| crystal | symmetry | case | method | result |
|---|---|---|---|---|
| hexagonal NaMoRe2O6 | P6_3/mcm | (11-22) face | ML-DFT-r2SCAN | surface energy σ 1.30 J/m² |
| MoOBr3 | P21/c | - | ML-r2SCAN+U | effective mass of electrons 11.2 m_e |